Neural-network predictions for materials that may not exist (not first-principles results).

[ML-r2SCAN] K2Cu5Si4O14 [P-1]: hole mass = 13.1 m_e
[ML-r²SCAN+rVV10 with HSE06 band edges] ordered Hg0.25Zn0.75S [P-43m], Cr_Zn center (remark: further charges may be stable): transition level above valence band (+1/0) = 1.02 eV
[ML-r²SCAN+rVV10] PbF2 (111) on CoS2 (100) (remark: this method failed a lab check): work of separation = 0.58 J/m²
[ML-r2SCAN] BiTa7O19 [P-6c2], V_Bi^0 center, Bi-rich: formation energy = 7.07 eV
[ML-r2SCAN] LiTi2O4 [C2/m], V_O^0 center, O-rich: formation energy = 5.98 eV
[ML-r2SCAN] calcium azide [Fddd]: bulk modulus = 49.7 GPa
[ML-r²SCAN+rVV10] Mn2PCl [R-3m], (10-14) surface: ionization potential = 4.56 eV
[ML-r²SCAN+rVV10 with HSE06 band edges] Tm2O3 (110) with a TiB2 (10-11) overlayer (remark: this method failed a lab check; 4f levels left out): electron barrier = 1.75 eV
[ML-r2SCAN] MoN on Ga2AsSb(001): interface energy = -2.35 J/m²
[ML-r²SCAN+rVV10 with HSE06 band edges] Si2N2O (110) with a VNi3 (112) overlayer (remark: this method failed a lab check): electron barrier = 3.85 eV
[an ML model of a dielectric-dependent hybrid + SOC] PbHfO3/NaSbO3, coherently strained to (001)-oriented BaTiO3 (remark: this method failed a lab check): hole barrier from the first layer into the second = 1.35 eV
[ML-r²SCAN, quasi-harmonic to first order] CuIn5Se8 [P-42m]: mean linear thermal expansion at 300 K by r2SCAN = 9.0 10⁻⁶/K
[ML-r²SCAN+rVV10 on a learned potential's paths] Ag2SnSiS4 [Pmn2_1], migration of the Sn vacancy, ion charge: 3, path: the easiest: migration barrier = 0.92 eV
[ML-r²SCAN+rVV10] CsNaZnO2 [Imm2]: electron effective mass = 0.36 m_e
[ML-r²SCAN+rVV10 with HSE06 band edges] CaSc2O4 (100)/PrSF (001) (remark: 4f levels left out): valence offset (film less substrate) = -0.10 eV
[ML-r²SCAN+U] Li7Ni5V6O24 [P-1], v_V^0 center, V-rich: formation energy = 10.19 eV
[ML-r²SCAN+rVV10 on a learned potential's paths] Ag2MgSnTe4 [R-3], migration of the Ag vacancy, ion charge: 1, path: the easiest: migration barrier = 0.53 eV
[ML-r²SCAN+U] CrGa3CoTeO11 [Pbcn]: hole mass = 5.7 m_e
[ML-r2SCAN] Pa2PdSn6 [Cmmm]: bulk modulus = 83 GPa
[ML-r²SCAN+rVV10] a-Si0.23B0.22N0.18H0.37 (ρ = 1.552 g/cm³) (remark: a learned potential made the glass): Young's modulus = 42.0 GPa
[ML-r²SCAN+rVV10] gallium [R-3m], copper dissolved at low concentration: heat of solution from its element = 0.42 eV
[ML-r²SCAN+rVV10] ordered SiSe1.5Te0.5 [Cm] (remark: without LO-TO splitting): highest zone-center phonon = 490 cm-1
[ML-r2SCAN] Li3LaGa6Pt9 [I4/mmm]: formation energy = -0.82 eV/atom
[ML-DD-r²SCANH with spin-orbit coupling] CuGaHgSe [I2_12_12_1]: predicted band gap = 0.20 eV